(02-27)-oriented Gd4Sr3O9 surface [R32, No. 155] by ML-r2SCAN meta-GGA → ionization energy 4.02 eV
Sr5Se3 [P4/nmm, No. 129] by ML-r2SCAN+rVV10 → shear modulus 20.3 GPa
hexagonal tantalum diboride (10-12) on top of cubic lead telluride (100), coincidence cell 2 by ML-r2SCAN+rVV10 (remark: this method failed a lab check) → work of separation W_sep 1.86 J m⁻²
Sn4HPd2Au4 [C2/m], (11-1) surface by ML-r2SCAN meta-GGA → surface energy σ 0.67 J m⁻²
NaNbO3/Y0.5Bi0.5ScO3 on SrTiO3(001) by an ML model of a dielectric-dependent hybrid+SOC (remark: this method failed a lab check) → conduction band step from NaNbO3 to Y0.5Bi0.5ScO3 1.76 eV
(100)-oriented Bi4KCsTe2 surface [P4/mmm, No. 123] by ML-r2SCAN+rVV10 → work function 3.62 eV
CaBrF (calcium fluoride bromide) [P4/nmm, No. 129], (101) surface plane, from the bulk band edges by ML-HSE06 hybrid DFT → ionization energy 7.94 eV
Er2Rb3I9 [P63/mmc, No. 194] by ML-r2SCAN and r2SCAN+rVV10 → static relative permittivity 7.5
BiCeTl2Se4 [P2/m, No. 10] by ML-r2SCAN+rVV10 → electron effective mass 0.258 m0
VCuBr2 [R3m, No. 160] by ML-r2SCAN meta-GGA → hole effective mass mh* 5.7 m0
(01-12)-oriented TaLiRa3S3O3 surface [P-3m1, No. 164] by an ML model of the study of adsorption in HSE06 (starting from r2SCAN's structures) → HSE06-calculated hydrogen adsorption energy ΔE_H 0.69 eV
trigonal zirconium ditelluride (0001)/rhombohedral GST124(0001) contact by ML-r2SCAN+rVV10 with HSE06 band edges (remark: this method failed a lab check) → n-type SBH 0.34 eV
fcc copper(111)/tetragonal zinc germanium arsenide (110) contact by ML-r2SCAN+rVV10 with HSE06 band edges (remark: this method failed a lab check) → n-type SBH 0.50 eV
(102)-oriented Cu4Ni15Si surface [I-42m, No. 121] by ML-RPBE → DFT-RPBE adsorption energy E_ads of H -0.53 eV
amorphous Si73Co27 oxynitride with 68% N by ML-r2SCAN+rVV10 (remark: a learned potential made the glass) → gravimetric density 3.43 g/cm³
amorphous Nb0.65Bi0.22B0.13O2.15 by ML-r2SCAN+rVV10 (remark: a learned potential made the glass) → modulus of elasticity in tension 60 GPa
(010)-oriented TiGa2Se5 surface [P-1, No. 2] by ML-r2SCAN+rVV10 → ionization energy 5.80 eV
Zr28Ti2Ni7Sn7Rh3 [I41md], (100) surface by ML-r2SCAN meta-GGA → surface energy σ 1.78 J m⁻²
Sn2Ga8SrGeTe4As4 [I-42m, No. 121] by ML-r2SCAN meta-GGA → average lattice thermal conductivity κL at 300 K without isotope scattering (Boltzmann transport equation, r2SCAN) 3.3 W/(m·K)
TcNd4Ca2KI6N6 [Pmn21, No. 31], vacancy on the Ca sublattice (VCa), growth conditions giving the lowest defect formation energy by ML-r2SCAN with HSE06 band edges (remark: further charges may be stable) → midgap formation energy 3.04 eV
Mg in the Ag matrix (T = 600 K) by ML-r2SCAN meta-GGA → free energy change per solute atom on segregation from the bulk to grain boundaries -0.14 eV
gold(111)/orthorhombic perovskite-type lanthanum scandate (010) by ML-r2SCAN+rVV10 with HSE06 band edges → n-type SBH 3.99 eV
crystalline AuHf on top of alumina by ML-r2SCAN meta-GGA (remark: a learned potential made the glass) → unrelaxed interfacial separation energy per unit area 3.15 J m⁻²
Au2AgRe2HfLi2O14 [C2/c, No. 15] by ML-r2SCAN meta-GGA → hole effective mass mh* 8.5 m0